Estimated by a model fitted to DFT

Formula, Case, Theory, Remark, Result
"crystalline InGaZnO4, with Ga and Zn ordered in rows", Be on the In site paired with Mg at a Zn site, ML-estimated HSE06, shallow levels aren't counted, thermodynamic +1/0 level above the valence band 0.35 eV
"In0.5Ga0.5As, with In and Ga in alternate (001) planes (the real alloy is mostly random)", first-neighbour pair formed by a single Te atom replacing As and Na on the In sublattice, ML-HSE06, -, binding energy when E_F lies at the valence band's top 0.67 eV